Estimates, from a fitted model

Table. ML-estimated second-order elastic constant C13 [gigapascals].
Ba₅FO₁₂P₃ (#176), 51
LaBr, 35
CdHg₂I₄, 11
Li₀.₉₇Ho₀.₀₃, 11
BrErO, 18
F1.9Br0.1, 4.6
FeWCl6, 11
Cd₂Mg, 29
Tl0.96Al0.04 (P63/mmc), 29
Ca₀.₈₅Sr₀.₁₅, 14
La₀.₅Ba₀.₃₅₆₂Sr₀.₁₁₈₈Ca₀.₀₂₅FeO₃, 110
Ce₀.₀₉Te₀.₉₁O₂, 25
Cd₂La (#194), 37
LuPd₆Te₉, 54
LuO₄Sb, 120
Zr₀.₉₁Ce₀.₀₉Se₂, 10